{"formula": "VFeO6", "sg": "P2/m", "xc": "ML-r²SCAN", "bulk modulus K [GPa]": 38}
{"formula": "Y5GeP4", "sg": "I4/m", "xc": "ML-r²SCAN", "bulk modulus K [GPa]": 84}
{"formula": "CaW2O5(SiO3)2", "sg": "P-1", "xc": "ML-r2SCAN+rVV10", "bulk modulus K [GPa]": 79}
{"formula": "CaGa5FeCoAg4", "sg": "R3m", "xc": "ML-GGA-PBEsol", "bulk modulus K [GPa]": 94}